About these data: all values are estimated by a machine-learned model of the named method and are neither calculated nor measured. Some random noise has been added.

In ML-estimated r²SCAN, the bulk-to-interface transfer energy (dopant energy at the best interface site minus that in the semiconductor) associated with Mg on the Si sublattice at the interface of Re on Si (110) (remark: an idealized interface) is -3.4 eV.
If you need the complex binding energy (positive means attraction) for neutral pair from neutral constituents for F on O's site next to Si on Y's site in cubic Y2O3 (Ia-3), ML-estimated HSE06 gives 0.9 eV.
As for the interface between Sr (001) and YSi (010) (CrB type) containing 12.9 atoms of B per square nanometre (remark: not checked against measurements), the work of separation (relaxed separated slabs minus the joined interface, per unit area, with the impurity on its preferred side) with ML-estimated r²SCAN comes out at 1.7 J m-2.
When the Mo (110)/Sr-ended SrZrO₃ (101) (orthorhombic perovskite type) interface with 13.4 atoms/nm² of C (remark: not checked against measurements) is treated with ML-estimated r²SCAN, the relaxed separation work (lower of the values for leaving the impurity on the film or on the substrate) is 0.76 J m-2.
Estimated relaxed separation energy per unit area for Rh (111) on Sr-ended SrHfO₃ (101) (orthorhombic perovskite type) with an amount of H equivalent to 0.38 ML where the two meet (remark: not checked against measurements) (ML-estimated r²SCAN): 1.00 J m-2.
Q: What is the ML-estimated HSE06 neutral complex binding energy for the B adatom paired with an added Mo atom on top of the layer at nearest-neighbour distance in 1L-WSe₂? A: 2.30 eV.
Note that the ML-estimated r²SCAN bulk-to-interface transfer energy (dopant energy at the best interface site minus that in the semiconductor) for As substituting for Si in the interfacial region of ZrSi (FeB type)/Si (110) (remark: an idealized interface) is about -0.60 eV.
ML-estimated r²SCAN relaxed separation energy per unit area for a layer of TiAl (101) on a substrate of Ti₂N (101) (anti-rutile type) with 0.19 ML of F sandwiched between them (remark: not checked against measurements): about 1.8 J m-2.
We consider IrO₂ (100) (rutile type) covered first with 9.4 O atoms per square nanometre and then with Au (001) (remark: this method has passed no lab check, and failed one on pairs that react), for which the ML-estimated r²SCAN+rVV10 relaxed work of separation is 2.2 J m-2.
What does ML-estimated HSE06 give for the binding energy (positive if they attract) (between neutral defects) of titanium in an interstitial position paired with vanadium in an interstitial position in germanium? 1.6 eV.
At the ML-estimated r²SCAN level, the segregation energy (dopant energy at the best interface site minus that inside the semiconductor) for interstitial Zr at the boundary between Si (110) and a film of Ti (remark: an idealized interface) is -2.8 eV.
According to ML-estimated r²SCAN, the relaxed adhesion energy (work per area to split the interface, minimized over which surface keeps the impurity) for a layer of Cu (001) on a substrate of V-ended V₂AlC (0001) (211 MAX type) with B at a coverage of 3/4 ML sandwiched between them (remark: not checked against measurements) equals 3.2 J m-2.
